Estimated by a model fitted to DFT

crystal & theory & remark & separation work [J/m^2] \\
\hline
hexagonal WC(101̄0) on top of orthorhombic CuSbS₂(001) & ML-r2SCAN+rVV10 & this method failed a lab check: work of separation & 1.2 \\
Fm-3m Na2S(110) on R-3m RbHoSe2(10-14) & ML-r2SCAN+rVV10 & - & 0.6 \\
hexagonal WC(101̄0) on top of orthorhombic FeP₂(101) & ML-r2SCAN+rVV10 & this method failed a lab check: work of separation & 3.5 \\
P63/mmc Ta2AlC(0001) on 4H SiC(0001)A & ML-r2SCAN+rVV10 & this method failed a lab check: work of separation & 5.4 \\
cubic TmAu(100) on top of C15 YRh₂(110) & ML-r2SCAN+rVV10 & - & 3.6 \\
hexagonal WN(101̄0) on top of marcasite-type NiSb₂(101) & ML-r2SCAN+rVV10 & - & 0.8 \\
monoclinic SrAl₄O₇(100) on top of cubic CrN(100) & ML-r2SCAN+rVV10 & - & 1.5 \\
tetragonal CuInSe₂(101) on top of post-perovskite CaPtO₃(010) & ML-r2SCAN+rVV10 & - & 1.2 \\